Surrogate-model predictions for materials that may not exist:

Crystal & Symmetry & System & Theory & Remark & Transition level above valence band (+1/0) [eV] \\
\hline
Ba2Al4S13 & P21/c, #14 & Cl at the S position & ML-HSE06 & further charges may be stable & 1.0 \\
FrBe2F5 & C2, #5 & In at the Be position & ML-r2SCAN with HSE06 band edges & further charges may be stable & 6.0 \\
CH4O2N2 & P212121, #19 & Br at the O position & ML-HSE06 & further charges may be stable & 3.6 \\
rock-salt AlN & - & Ir at the Al position & ML-r2SCAN with HSE06 band edges & further charges may be stable & 2.1 \\
BaTi2O5 & Pnma & Nb on Ti's site & ML-HSE06 & further charges may be stable & 3.9 \\
AlF3 & R-3c & S on F's site & ML-HSE06 & further charges may be stable & 3.8 \\
Zn6In2SiAg2Te11S4 & P1, #1 & I at the Te position & ML-r2SCAN with HSE06 band edges & further charges may be stable & 1.2 \\
RhGeSe & Pbca, #61 & missing Rh atom & ML-HSE06 & further charges may be stable & 0.4 \\
MgCdSe2 & Pmn21 & Se on Cd's site & ML-r2SCAN+rVV10 with HSE06 band edges & further charges may be stable & 0.6 \\
NaCrS2 & P-1, #2 & missing S atom & ML-DD-RSH-CAM & further charges may be stable & 1.8 \\
HgCdTe2 & P3m1, #156 & interstitial H atom & ML-r2SCAN+rVV10 with HSE06 band edges & further charges may be stable & 0.6 \\
Y4Hf3O12 & P-1, #2 & F at the O position & ML-HSE06 & further charges may be stable & 5.4 \\
NdMoO4Br & P-1, #2 & Fe at the Nd position & ML-DD-RSH-CAM & further charges may be stable; 4f levels left out & 0.1 \\
BiF5 & I4/m, #87 & Ni at the Bi position & ML-r2SCAN+rVV10 with HSE06 band edges & further charges may be stable & 1.3 \\
MgZn7O8 & Cm, #8 & N at the O position & ML-r2SCAN with HSE06 band edges & further charges may be stable & 0.6 \\
As2Pd3Se8 & C2, #5 & F at the Se position & ML-HSE06 & further charges may be stable & 0.8 \\